Provenance: each value below was estimated by a machine-learned model emulating the named method, and none was calculated or measured. Some random noise has been added.

Based on ML-predicted HSE06, the interstitial trapping energy (energy before capture minus energy after, neutral charge states throughout) for the dopant-decorated vacancy Se3V in silicon with an interstitial Ni atom attached is estimated at about 1.4 eV.
The segregation energy (dopant energy at the best interface site minus that inside the semiconductor) for the Cu_i defect where ScZn (relaxed from COD 1527719) meets Si(001) (remark: an idealized interface), according to ML-predicted r2SCAN, is -1.8 eV.
We consider the Mo(110)/berlinite-type AlPO4(10-12) boundary decorated with B at a dose of 1.0e15 cm^-2 (remark: this method failed a lab check: a work of adhesion's change between two substrates), for which the ML-predicted r2SCAN+rVV10 work of separation (relaxed separated slabs minus the joined interface, per unit area, with the impurity on its preferred side) is 1.2 J/m2.
If you need the interface segregation energy for the ErGa3 (relaxed from COD 1525486)/Ge(001) interface with one Sn atom in place of a host Ge atom (remark: an idealized interface), ML-predicted r2SCAN gives about 0.3 eV.
In ML-predicted r2SCAN, the interface segregation energy associated with interstitial Cu sitting between the amorphous Hf0.9Si0.1O1.45N0.36 film and the SiGe(001) surface (remark: an idealized interface; a learned potential made the glass) is about -0.7 eV.
For interstitial Cu at the YZn/Si(110) interface (remark: an idealized interface), the dopant segregation energy at the ML-predicted r2SCAN level of theory is -1.4 eV.
The ML-predicted r2SCAN value of the segregation energy (dopant energy at the best interface site minus that inside the semiconductor) for Sn substituting for Si at the interface between ReSi and Si(111) (remark: an idealized interface) is about -0.2 eV.
